Estimates, from a fitted model

The tabulated ML-estimated average volume per atom of MnH6B6S2N4 is 11.56 Å³ per atom.
The standard ML-estimated average volume per atom of YbFe4Pd3O12 is 10.56 Å^3.
FePbCu2F9 | ML-estimated volume per atom | 12.95 Å^3
Among its properties, SrH4CN2Cl2O has an ML-estimated volume per atom of 13.36 Å³.
Caption: NaPrSiO4 unit cell. ML-estimated atomic volume Ω: 13.20 Å³/atom.
Worth remembering: H15CoBr3N5 has an ML-estimated volume per atom of 11.02 Å³ per atom.
Rb2EuPWO8 shows an ML-estimated volume per atom of around 16.60 Å³.
Right, the ML-estimated volume per atom of sodium pyrosilicate is 12.6 Å³.